Values estimated by a neural network for known or invented materials (not calculations).

[ML-r²SCAN] Rb6Cd3Si5Ag6O19 (P2_1), at 300 K: median free path (heat carriers) = 10 nm